Surrogate-model predictions for materials that may not exist (not simulated directly):

Calculations on V bilayer (group 64) with ML-r²SCAN+rVV10 (remark: this method failed a lab check) yield an interlayer separation energy of 0.40 J/m².
With ML-r²SCAN+rVV10, we obtain for the anti-CdI2-structured Ta2C (0001)/Cu (111) interface (remark: this method failed a lab check) a work of separation (WoS) of 4.4 J/m².
Calculations on Ca2ThNb2MoO12 (space group C2/c) with ML-DFT (r2SCAN) yield a modulus of rigidity of 41 GPa.
With ML-DFT (r2SCAN), we obtain for the (10-10) surface of BaNi9As5 (space group P63/mmc) a surface energy γ of 1.1 J/m².
Calculations on a NdNaBi2(111) slab (space group P4/nmm) with ML-r²SCAN+rVV10 yield a WF of 3.6 eV.
Calculations on YV2Zn4Te8Ir3 (space group C2) with ML-r²SCAN+rVV10 yield a heat of formation of -0.5 eV per atom.
With ML-DFT (r2SCAN), we obtain for a dilute Sb solute in Rh (space group Fm-3m) a solution energy referenced to the solute's elemental chemical potential of -0.5 eV.
With ML-hybrid DFT (HSE06), we obtain for GaHf2O4(AsO4) (space group I-4) a predicted VBM–CBM gap of 5.4 eV.
Calculations on β-Al0.75In0.5Ga0.75O3/β-AlInxGa1−xO3 (x = 0.25) on a (010) β-AlGaO3 substrate with an ML model of a dielectric-dependent hybrid+SOC (remark: this method failed a lab check) yield a VBO (β-Al0.75In0.5Ga0.75O3 relative to β-AlIn0.25Ga0.75O3) of 0.2 eV.
With ML-r²SCAN+rVV10, we obtain for Sc2Bi11Pd5Au6 (space group I4/m) an incompressibility of 86 GPa.
With ML-DFT (r2SCAN), we obtain for a K2NaScO3(110) slab (space group Cmme) an ionization potential of 3.2 eV.
Calculations on Mg on Ca's site in SrCa5O6 (space group C2/m) (in the growth that favours it most) with ML-r²SCAN with HSE06 band edges (remark: further charges may be stable) yield a defect formation enthalpy with the Fermi energy at midgap of 0.6 eV.
With ML-r²SCAN with HSE06's shift, we obtain for non-crystalline SiHfZrOx (Si:Hf:Zr = 56:23:21) (remark: a learned potential made the glass; this method failed a lab check) a predicted Tauc band gap of 5.8 eV.
With ML-r²SCAN+rVV10, we obtain for a Bi2O2Te (103)/Cu2CdSnTe4 (001) junction (remark: this method failed a lab check) a work of interfacial separation of 0.5 J/m².
With ML-DFT (r2SCAN), we obtain for Tb3DySi6Ni2 (space group P6/mmm) a heat of formation of -0.9 eV per atom.
With ML-DFT (r2SCAN), we obtain for a BaZr electrode on ZrO2 (remark: a learned potential made the glass) an unrelaxed W_sep of 2.9 J/m².
With ML-DFT (r2SCAN), we obtain for La2O3 (space group R3) a r2SCAN-calculated ε_inf of 4.1.
Calculations on non-crystalline Se0.56As0.36Ge0.08 with ML-r²SCAN with HSE06's shift (remark: a learned potential made the glass; this method failed a lab check) yield a predicted Tauc band gap of 1.6 eV.
Calculations on S migration by the vacancy mechanism in NaS (space group Pnnm) (charge: -2, path: the easiest) with ML-r²SCAN on a learned potential's paths yield a migration energy barrier of 0.7 eV.
Calculations on amorphous Al51Se35W14 oxide with ML-r²SCAN+rVV10 (remark: a learned potential made the glass) yield a formation energy E_f of -2.3 eV per atom.
With ML-DFT (r2SCAN), we obtain for the (10-11) surface of SnGe51 (space group R3) a surface energy γ of 1.0 J/m².
Calculations on a LiSSiN(100) slab (space group Pnma) (from the bulk band edges) with ML-hybrid DFT (HSE06) yield an ionization potential of 6.4 eV.
Calculations on the Sr-ended orthorhombic perovskite-structured SrZrO3 (101)/CoAl (110) interface with ML-r²SCAN+rVV10 with HSE06 band edges yield an n-type Schottky barrier of 1.6 eV.
Calculations on the (110) surface of Sr5Pt3H (space group I4/mcm) with ML-DFT (r2SCAN) yield a WF of 2.6 eV.
Calculations on Li substituting for Be (Li_Be) in Be2Si2As3P (space group C2) with ML-DD-RSH-CAM (remark: further charges may be stable) yield a transition level ε(0/-1) measured from the VBM of 0.0 eV.
With ML-r²SCAN+rVV10, we obtain for the rhombohedral trifluoride-structured AlF3 (11−20)/CuPd (110) interface (remark: this method failed a lab check) a work of separation (WoS) of 0.3 J/m².
Calculations on an YCu3Ge2(100) slab (space group Pmmn) with ML-RPBE yield a N adsorption energy (RPBE) of 0.0 eV.
Calculations on Ca3La2Na3InF18 (space group P3) with ML-PBE0 yield a heat of formation of -3.7 eV per atom.
With ML-r²SCAN+rVV10, we obtain for BaNa3CaTaO6 (space group C2/m) an incompressibility of 90 GPa.
With ML-r²SCAN+U, we obtain for K2CaCu6O2(VO4)4 (space group C2) a predicted VBM–CBM gap of 1.8 eV.
Calculations on Hf6RhTe2 (space group P-62m) with ML-DFT (r2SCAN) yield a heat of formation of -0.6 eV per atom.
Calculations on a Mg2CdZn2S5(510) slab (space group Cmc2_1) with ML-DFT (r2SCAN) yield an ionization potential of 6.5 eV.